Surrogate-model predictions for possibly hypothetical materials (not simulated directly)

Compound & Method & Remark & n-type SBH [eV] \\
\hline
monolayer HfSe2 on Au(111) & ML-r²SCAN+rVV10 with HSE06 band edges & this method failed a lab check & 0.25 \\
Td-MoTe$_{2}$/1L MoSSe (S side down) junction & ML-r²SCAN+rVV10 with HSE06 band edges & this method failed a lab check & 0.42 \\
ruthenium aluminide (110)/1L antimony telluride junction & ML-r²SCAN+rVV10 with HSE06 band edges & this method failed a lab check & -0.14 \\
molybdenum(111)/1L MoSSe (S side down) junction & ML-r²SCAN+rVV10 with HSE06 band edges & this method failed a lab check & 0.70 \\
magnesium(0001)/1L bismuth oxychloride junction & ML-r²SCAN+rVV10 with HSE06 band edges & this method failed a lab check & -0.46 \\
aluminum(110)/1L WSSe (S side down) junction & ML-r²SCAN+rVV10 with HSE06 band edges & this method failed a lab check & 0.31 \\
nickel(100)/1L tungsten diselenide junction & ML-r²SCAN+rVV10 with HSE06 band edges & this method failed a lab check & 0.84 \\
lead(110)/1L tin selenide junction & ML-r²SCAN+rVV10 with HSE06 band edges & this method failed a lab check & 0.60 \\
monolayer ZrS2 on Mo(110) & ML-r²SCAN+rVV10 with HSE06 band edges & this method failed a lab check & 0.55 \\
iridium ditelluride/1L zirconium nitride chloride junction & ML-r²SCAN+rVV10 with HSE06 band edges & this method failed a lab check & 0.45 \\
vanadium disulfide/1L tungsten disulfide junction & ML-r²SCAN+rVV10 with HSE06 band edges & this method failed a lab check & 1.66 \\
monolayer GeSe on PdBi2 & ML-r²SCAN+rVV10 with HSE06 band edges & this method failed a lab check & 0.73 \\
Ta$_{2}$Se/1L gallium selenide junction & ML-r²SCAN+rVV10 with HSE06 band edges & this method failed a lab check & 0.50 \\
monolayer MoSi2N4 on AuAl2(111) & ML-r²SCAN+rVV10 with HSE06 band edges & this method failed a lab check & 0.35 \\
monolayer WSi2N4 on Ga(010) & ML-r²SCAN+rVV10 with HSE06 band edges & this method failed a lab check & 1.43 \\
niobium disulfide/1L palladium disulfide junction & ML-r²SCAN+rVV10 with HSE06 band edges & this method failed a lab check & 1.66 \\
monolayer Bi2Se3 on As(01-12) & ML-r²SCAN+rVV10 with HSE06 band edges & this method failed a lab check & -0.67 \\
CuZn(110)/1L tungsten disulfide junction & ML-r²SCAN+rVV10 with HSE06 band edges & this method failed a lab check & 0.56 \\
titanium disulfide/1L hafnium diselenide junction & ML-r²SCAN+rVV10 with HSE06 band edges & this method failed a lab check & 1.03 \\
aluminum(111)/1L bismuth oxychloride junction & ML-r²SCAN+rVV10 with HSE06 band edges & this method failed a lab check & -0.27 \\
monolayer Bi2Te3 on Au(111) & ML-r²SCAN+rVV10 with HSE06 band edges & this method failed a lab check & -0.60 \\
palladium(100)/1L WSi$_{2}$N$_{4}$ junction & ML-r²SCAN+rVV10 with HSE06 band edges & this method failed a lab check & 1.08 \\
nickel monoaluminide (110)/1L platinum diselenide junction & ML-r²SCAN+rVV10 with HSE06 band edges & this method failed a lab check & 1.02 \\
nickel(111)/1L bismuth oxybromide junction & ML-r²SCAN+rVV10 with HSE06 band edges & this method failed a lab check & -0.49 \\
vanadium nitride (100)/1L hafnium disulfide junction & ML-r²SCAN+rVV10 with HSE06 band edges & this method failed a lab check & 0.26 \\
monolayer ZrS2 on Cu(110) & ML-r²SCAN+rVV10 with HSE06 band edges & this method failed a lab check & 0.35 \\
ruthenium(0001)/1L MoSSe (S side down) junction & ML-r²SCAN+rVV10 with HSE06 band edges & this method failed a lab check & 0.64 \\
monolayer HfSe2 on Ni(100) & ML-r²SCAN+rVV10 with HSE06 band edges & this method failed a lab check & 0.25 \\
tantalum diselenide/1L tin diselenide junction & ML-r²SCAN+rVV10 with HSE06 band edges & this method failed a lab check & 0.52 \\
zinc(0001)/1L zirconium nitride chloride junction & ML-r²SCAN+rVV10 with HSE06 band edges & this method failed a lab check & 0.20 \\
monolayer PdS2 on PtTe2 & ML-r²SCAN+rVV10 with HSE06 band edges & this method failed a lab check & 0.48 \\
indium(001)/1L WSSe (Se side down) junction & ML-r²SCAN+rVV10 with HSE06 band edges & this method failed a lab check & 0.84 \\